Machine-learning estimates, not calculations

With ML-predicted r2SCAN+rVV10, we obtain for a Ta2AlC(0001)/Cu3VSe4(110) junction (remark: this method failed a lab check: work of separation) a work of interfacial separation of 2.16 J m⁻².
With ML-predicted r2SCAN+rVV10, we obtain for a BaSe3(100)/KLaS2(10-11) junction a work of interfacial separation of 0.8 J m⁻².
With ML-predicted r2SCAN+rVV10, we obtain for Ca(111) on top of Ta-terminated TaN(10−12) (tungsten carbide type) (remark: this method has passed no lab check, and failed one on pairs that react) a work of separation (WoS) of 2.11 J m⁻².
Calculations on Pm-3n Nb3Au(110) on Fm-3m NaH(100) with ML-predicted r2SCAN+rVV10 (remark: this method failed a lab check: work of separation) yield a work of interfacial separation of 1.32 J m⁻².